compound  space group  method  result
FeAl(ScO3)2  R-3, No. 148  ML-r2SCAN  hole mass (in the ab plane) 3.2 m_e
Sc4Li5Zr  P4/mmm, No. 123  ML-r2SCAN  magnetic moment 0.001 μB/atom
Eu2As3N7  P-42_1m, No. 113  ML-r2SCAN  resistivity times mean free path 270 ×10⁻¹⁶ Ω m²
CuGaAl5  P4/mmm  ML-r2SCAN  density 3.92 g/cm³
HfTi2In6Ni36Mo3  Pc, No. 7  ML-r2SCAN  reflectance (550 nm) 63.5 %
Sr2Ir4SiSn3  P-4m2, No. 115  ML-r2SCAN  interband ε2 (0.75 eV) 46.1
C15H16O2S  P-1, No. 2  ML-r2SCAN  gap slope with pressure -102 meV/GPa
YbCu2Ge2  I4/mmm, No. 139  ML-r2SCAN  mean interband ε2 from 800 to 2500 nm 28.5